Machine-learning estimates, not calculations

Pnnm In4Se3(010) on P4mm PbTiO3(100) | estimated r2SCAN+rVV10 | work of separation 0.3 J m-2
Ca(111) on OsB2(110) (ruthenium diboride structure) | estimated r2SCAN+rVV10 (remark: this method has passed no lab check, and failed one on pairs that react) | work of separation 2.7 J m-2
P63/mmc LaSeF(10-10) on P4/nmm BiOI(001) | estimated r2SCAN+rVV10 | work of separation 0.2 J m-2
Pm-3m RuAl(100) on P21/c ZrO2(110) | estimated r2SCAN+rVV10 (remark: this method failed a lab check: work of separation) | work of separation 2 J m-2
NiAl (110) on a TiSi (110) substrate | estimated r2SCAN+rVV10 (remark: this method has passed no lab check, and failed one on pairs that react) | work of separation 2.7 J m-2
PtSi (100) on a Rb2PtCl6 (111) substrate | estimated r2SCAN+rVV10 (remark: this method failed a lab check: work of separation) | work of separation 0.8 J m-2
In (110) on a LaNbO4 (22-1) substrate | estimated r2SCAN+rVV10 (remark: this method failed a lab check: work of separation) | work of separation 0.7 J m-2
I-42m Cu2ZnGeSe4(001) on P-4m2 AlGaAs2(112) [zincblende (110)] | estimated r2SCAN+rVV10 | work of separation 0.5 J m-2
P63/mmc Ru2B3(10-12) on Im-3m K(110) | estimated r2SCAN+rVV10 | work of separation 1.4 J m-2
FeAl3Si2 (001) on a LiTl (111) substrate | estimated r2SCAN+rVV10 | work of separation 1.8 J m-2
Be (0001) on a PbF2 (111) substrate | estimated r2SCAN+rVV10 (remark: this method failed a lab check: a work of adhesion's change between two substrates) | work of separation 0.8 J m-2
Pnma SrY2O4(001) on Fm-3m RbBr(110) | estimated r2SCAN+rVV10 | work of separation 0.4 J m-2